Estimates for ideal, clean interfaces

According to ML-r2SCAN+rVV10, hexagonal MoC(10-10) covered by orthorhombic NiGe(011) has a work of separation of 2.69 J/m². At the ML-r2SCAN+rVV10 level, cubic Ir(111) covered by L10 NbIr(110) shows a work of separation of 5.8 J/m². At the ML-r2SCAN+rVV10 level, hexagonal LaGa2(0001) covered by hexagonal Hf(10-11) shows a work of separation of 3.18 J/m². According to ML-r2SCAN+rVV10, P-4m2 AlGaAs2(100) [zincblende (110)] on Pnma CaH2(011) has a work of separation of 1.45 J/m². According to ML-r2SCAN+rVV10, rhombohedral KTbS2(0001) covered by orthorhombic Mo2C(101) (remark: this method failed a lab check: work of separation) has a work of separation of 0.82 J/m². According to ML-r2SCAN+rVV10, hexagonal Pt2Ge(10-11) covered by fcc Cu(111) has a work of separation of 3.04 J/m². At the ML-r2SCAN+rVV10 level, orthorhombic PbCl2(001) covered by rhombohedral Ti2O3(0001) (remark: this method failed a lab check: work of separation) shows a work of separation of 1.01 J/m². At the ML-r2SCAN+rVV10 level, γ′-Cu3Al(001) covered by cubic LaNi2(100) shows a work of separation of 2.87 J/m².